Estimates, from a fitted model

Columns: ML-estimated bandgap [eV]; ML-estimated enthalpy of formation [eV per atom]; ML-estimated thermal conductivity [W m⁻¹ K⁻¹]
Sm2Te3.96Se0.04O11: 3.69 -2.0 1.20
K2Na3In0.85Eu0.15O4: 3.08 -1.7 2.27
SrLa2Sn3O10: 4.18 -2.8 2.43
InCuAgSe: 0.64 -0.23 11.7
K2Ba3Er2S7: 3.61 -2.2 2.07
CrInS3: 1.19 -0.8 2.02
Tb3Fe5S12: 0.57 -1.2 2.55
Sc0.8In0.2F3: 8.43 -3.9 4.65
Pt0.02Ba0.98Au2S2: 2.42 -1.0 0.88
CaYSi4N7: 4.83 -1.5 5.6
Hg0.5Mn0.5Te: 0.82 -0.33 1.21
BaSi1.6Al0.4: 0.61 -0.51 1.27
Pr2Hf2Te7: 0.21 -1.3 0.72
KMg2BCl2O3: 7.34 -2.7 2.96
Nb2O11SrTa2: 3.52 -3.1 2.02
CrFeB0.3Bi1.7O6: 2.05 -1.8 2.19
Tl0.8In0.45Sn0.55Se2: 1.33 -0.49 0.437
Sr2.92Ca0.08SbN: 1.17 -1.1 1.72
Sn0.85Si0.15F2: 4.38 -2.5 1.01
Al0.95Ga0.05As0.66Sb0.34: 1.73 -0.46 14.0
ZrMnN2: 1.49 -1.3 10.0
Ba6Na4CdS9: 3.23 -1.9 0.83
CsLi0.99ZnCu0.01S2: 3.75 -1.4 1.26
Ag3SBr0.44I0.56: 1.01 -0.22 0.238
Li4.52Ga0.48TeO6: 4.70 -2.1 2.55
Co0.85Cu0.15SnF6: 3.60 -2.5 3.10
Ti0.95Ru0.05O2: 2.99 -3.2 6.3
MgAl2Se4: 3.46 -1.2 2.54
Ce0.9Eu0.1O1.925: 3.07 -3.8 7.3
Dy2HfS5: 1.46 -2.1 1.52
Sr2GaCoO6: 1.24 -2.3 2.76
Cd7B3F5O9: 4.02 -2.1 2.89